Surrogate-model predictions

germanium, Cl replacing a Ge atom next to a Ni interstitial | estimated HSE06 | binding energy (positive if they attract) (Fermi level at mid-gap): 0.52 eV
α-GaN, single P atom replacing N in the first coordination shell of one W atom in place of a host Ga atom | estimated HSE06 (remark: shallow levels aren't counted) | +2/+1 level relative to the VBM: 1.8 eV
hexagonal La2O3 in P-3m1, Li at an interstitial site in the first coordination shell of B occupying one La site | surrogate HSE06 | binding energy (positive if they attract) (B_La(+2) + Li_i(+1) → B_La–Li_i(+3)): 0.51 eV
tetragonal SrTiO3, Be on Sr's site next to Sn on Ti's site | estimated HSE06 | binding energy with the Fermi level at mid-gap: 0.02 eV
o-hafnium(IV) oxide in Pca2_1, #29, fluorine-for-oxygen substitution complexed with vanadium in an interstitial position | surrogate HSE06 | complex binding energy (positive means attraction) for (F(O)-vanadium(i))^{-3} from F(O)^{-1} + vanadium(i)^{-2}: 0.85 eV
theta-Al2O3 in C2/m, Mo on Al's site next to interstitial Na | estimated HSE06 | binding energy for Mo_Al(-1) + Na_i(+1) → Mo_Al–Na_i(0): 1.1 eV
rutile TiO2, As on Ti's site next to interstitial Be | estimated HSE06 (remark: shallow levels aren't counted) | thermodynamic charge transition level (+3/+1) from the valence band: 2.64 eV
alpha-quartz SiO2 in P3221, F on O's site next to interstitial O | estimated HSE06 (remark: shallow levels aren't counted) | 0/-1 thermodynamic level below the CBM: 5.38 eV
diamond, Sb_C substitution paired with Sn in place of one C atom | ML-estimated HSE06 | defect-pair binding energy for Sb_C(+1) + Sn_C(0) + 2 e⁻ → Sb_C–Sn_C(-1): -3.05 eV
Si2N2O in Cmc21, interstitial carbon diffusion, orthorhombic, charge 0 | ML-predicted r2SCAN | migration barrier: 2.09 eV
InGaZnO4 in P2/m, first-neighbour pair formed by the Cd_Zn substitutional defect and the Zn_Ga substitutional defect, an ordered alloy | ML-predicted HSE06 (remark: shallow levels aren't counted) | +1/0 thermodynamic level (from VBM): 0.22 eV
AlAs in F-43m, Zr migration by the interstitial mechanism, zinc-blende, charge +1 | ML-predicted HSE06 | diffusion barrier: 2.21 eV
Cu2O in Pn-3m, Mn migration by the interstitial mechanism, cuprite, charge 0 | ML-predicted r2SCAN | diffusion barrier: 0.5 eV
ZrSiO4, +2 state of Hf(i), zircon-type | ML-estimated r2SCAN | migration barrier: 0.53 eV
bixbyite In2O3, Ni_i defect directly beside substitutional B on the In site | ML-HSE06 | reaction energy gain for B_In(0) + Ni_i(0) → B_In–Ni_i(0): 1 eV
ZnO in P63mc, vacancy-assisted Te on O sites (with V_O) [+2], wurtzite | estimated r2SCAN | migration barrier: 2.14 eV
zinc-blende SiGe in F-43m, nearest-neighbor pair of phosphorus in place of one germanium atom and boron in place of one silicon atom, an ordered alloy | ML-HSE06 | binding energy (positive if they attract) (between neutral defects): 1.4 eV
ZrO2 in P42/nmc, Al migration by the interstitial mechanism, tetragonal, charge +3 | estimated HSE06 | migration energy: 2.24 eV
cubic BN, interstitial Na atom in the first coordination shell of the Mn_i defect | ML-estimated HSE06 (remark: shallow levels aren't counted) | transition level below conduction band (+2/+1): 2.58 eV
TaN in P-6m2, vacancy-mediated Ba_N (V_N partner), WC-type | estimated r2SCAN | hopping barrier for long-range diffusion: 4.49 eV
zinc-blende GaAs, nearest-neighbour configuration of Fe occupying one Ga site and the Zr-on-Ga substitution | ML-estimated HSE06 | association energy for Fe_Ga(-1) + Zr_Ga(+1) → Fe_Ga–Zr_Ga(0): 0.4 eV
rhombohedral LaAlO3, interstitial Cu paired with a Cu atom at an interstitial site | ML-estimated HSE06 | complex binding energy, Cu_i(+2) + Cu_i(+2) → Cu_i–Cu_i(+4): -0.33 eV
litharge-type SnO, Ta atom at an interstitial site in the +2 charge state | ML-estimated r2SCAN | migration barrier: 1.14 eV
hafnon, HfSiO4, P substituting O and migrating via a O vacancy in charge state +1 | ML-estimated r2SCAN | migration energy: 2.65 eV
ZnTe in F-43m, Si interstitial in charge state +2, zinc-blende | ML-r2SCAN | migration energy: 0.7 eV
4H-SiC, complex of a vanadium atom occupying a Si lattice site and a Ni interstitial | ML-hybrid DFT (HSE06) (remark: shallow levels aren't counted) | trap level E$_t$ − E$_v$ (+1/+2): 0.31 eV
wurtzite BeO, C_O substitution next to a Li_i interstitial | ML-estimated HSE06 (remark: shallow levels aren't counted) | ε(+2/+1) − E_V: 2.06 eV
zinc-blende InP, O_P-Ta_In complex | ML-HSE06 | energy released by the reaction O_P(0) + Ta_In(+1) → O_P–Ta_In(+1): 0.75 eV
Si-I, vanadium at a substitutional site paired with sulfur at a substitutional site | estimated HSE06 | E$_{b}$ (positive means attraction) for S$_{Si}$ (q = +1) + vanadium$_{Si}$ (q = 0) -> (S$_{Si}$–vanadium$_{Si}$) (q = +1): 1.61 eV
GaSb in F-43m, Ru migration by the interstitial mechanism, zinc-blende, charge 0 | ML-r2SCAN | migration barrier: 0.77 eV
2H-WS2, F on S's site next to Mg on W's site | ML-estimated HSE06 (remark: shallow levels aren't counted) | transition level above valence band (0/-1): 0.2 eV
β-Ga2O3, Mg_Ga-F_i complex | ML-HSE06 (remark: shallow levels aren't counted) | position of the -1/-2 level above the VBM: 1.87 eV